Values estimated by a neural network for known or invented materials (not first-principles results)

| Formula | Space group | Case | Functional | Remark | Result |
|---|---|---|---|---|---|
| bilayer AlGaS3 | - | - | ML-r²SCAN+rVV10 | this method failed a lab check | W_sep 0.27 J/m^2 |
| a-Ba0.39B0.35Si0.16In0.1O1.385 | - | - | ML-r²SCAN+rVV10 | a learned potential made the glass | dens. 4.3 g cm⁻³ |
| monoclinic HfSe3 (hafnium triselenide) | P21/m | bromine dopant on a selenium site, in the growth that favours it most | ML-r²SCAN+rVV10 with HSE06 band edges | further charges may be stable | ΔHf (EF = E_VBM + Eg/2) 0.9 eV |
| monoclinic Sc2Nb2C3 | C2/m | (20-1) slab | ML-DFT (r2SCAN) | - | surface formation energy 2.3 J/m^2 |